Estimated by a model fitted to DFT

crystal, theory, remark, W_sep [J m-2]
Tl(0001) on Si-ended V3Si(111) (A15 structure), ML-predicted r²SCAN+rVV10, "this method has passed no lab check, and failed one on pairs that react", 1.78
α-MoB (001) on orthorhombic HfSi2 (010), ML-predicted r²SCAN+rVV10, -, 3.98
P21/m TaSe3(10-2) on Fm-3m Rb2SnCl6(100), ML-predicted r²SCAN+rVV10, this method failed a lab check: work of separation, 0.17
P63mc GaN(10-10) on P3121 BeF2(10-11), ML-predicted r²SCAN+rVV10, -, 1.09
orthorhombic Fe3Al2Si4 (021) on B2 TbMg (110), ML-predicted r²SCAN+rVV10, -, 2.69
orthorhombic Hf3AlN (001) on hexagonal Pd2Si (0001), ML-predicted r²SCAN+rVV10, -, 3.68
tetragonal TiAlN2 (001) [rock salt (100)] on monoclinic Ir4Si5 (001), ML-predicted r²SCAN+rVV10, -, 2.66
rhombohedral BaTiO3 (11-20) on double perovskite Ca3WO6 (010), ML-predicted r²SCAN+rVV10, -, 2.45
cubic HoTl (110) on orthorhombic Pd2B (010), ML-predicted r²SCAN+rVV10, -, 2.92
cubic Ir (110) on cubic ZnS (111)A, ML-predicted r²SCAN+rVV10, this method failed a lab check: work of separation, 1.98
trigonal Ti2O (01-11) on tetragonal TiAl (101), ML-predicted r²SCAN+rVV10, -, 3.19
monoclinic NbSe3 (001) on rhombohedral Ni3Se2 (11-20), ML-predicted r²SCAN+rVV10, -, 1.83
cubic ScAs (100) on L21 Co2FeAl (100), ML-predicted r²SCAN+rVV10, -, 3.67
Ba (110) coating on Li-terminated γ-LiAlO2-type LiAlO2 (101), ML-predicted r²SCAN+rVV10, this method failed a lab check: a work of adhesion's change between two substrates, 0.57
anti-Ruddlesden-Popper Ca4P2O (001) on tetragonal AgTaF6 (001), ML-predicted r²SCAN+rVV10, -, 1.31
hexagonal MoS2 (0001) on hexagonal Na3Sb (0001), ML-predicted r²SCAN+rVV10, -, 0.48